Estimated by a model fitted to DFT

At the ML-r2SCAN+rVV10 level, a Pm3̄m TlBr(110)/Fm3̄m Mg₂Ge(111) junction shows a work of separation of 0.63 J/m².
At the ML-r2SCAN+rVV10 level, P-3m1 La2O3(0001) on C2/m Lu2Si2O7(110) shows a work of separation of 1.46 J/m².